Estimates, from a fitted model

# ML-estimated volume per atom [Å³ per atom]; ML-estimated bulk modulus [GPa]; ML-estimated thermal conductivity [W/(cm K)]; ML-estimated highest phonon frequency [cm^-1]; ML-estimated formation enthalpy per atom [eV/atom]
In2K2SiTe6: 35.7, 16, 0.0060, 375, -0.63
Cd2In2H2OF10: 12.51, 55, 0.0155, 1357, -2.32
Gd6Ni4Ag43 (P63/mcm): 18.30, 90, 0.394, 192, -0.08
YGa3Bi4O12: 14.24, 90, 0.0134, 749, -1.92
Eu2Cu2O5: 12.64, 120, 0.0406, 602, -2.25
KNbN2O6: 14.40, 26, 0.0139, 1332, -1.27
K2H4Ca: 19.24, 21, 0.0379, 1116, -0.41
W2SrN6: 13.75, 100, 0.078, 1157, -0.37
LuS4N: 21.5, 39, 0.0273, 955, -0.73
V13H4NI5 (P-1): 15.62, 61, 0.0275, 1136, -0.44
Zn3Li2H2S3O12F4: 10.76, 49, 0.0145, 2047, -1.93
La2Zn3O6: 13.49, 130, 0.0318, 644, -2.68
MnNa3Si6N6: 13.12, 110, 0.072, 947, -0.78
NiC4H6Se5: 16.02, 12, 0.0286, 3124, 0.09
Mo2LiCa4N7: 14.57, 80, 0.0437, 1028, -1.01
W6NiK2: 19.27, 130, 0.228, 316, 0.23
CoCrTl3GeS6: 23.2, 38, 0.0060, 439, -0.56
La3CF3: 19.00, 77, 0.079, 480, -2.77
IrRu1.19Ga0.81: 13.92, 270, 0.168, 241, -0.23
Ni9Te5Zn6Se30: 21.4, 54, 0.0137, 267, -0.36
thallium tetrachlorogallate (TlGaCl4): 29.6, 15, 0.0061, 367, -1.34
AgZn2AsO5 (Pnnm): 13.05, 90, 0.0220, 885, -1.46
Cs4Sb9S9: 32.6, 17, 0.0065, 323, -0.63
Cu0.049Li0.001ZrTe3: 28.9, 40, 0.065, 218, -0.85